Rough figures, taken from calculations and perturbed at random

HfO2 [P21/c], Ti(i) diffusion, monoclinic, q = +2 | approximate HSE (remark: If the spin changes on the way, to 2 unpaired electrons, the barrier in r2SCAN could be as low as 2.66 eV; If the spin changes on the way, to 2 unpaired electrons, the barrier in HSE06 could be as low as 2.61 eV) | E_m along [1 0 1] 2.86 eV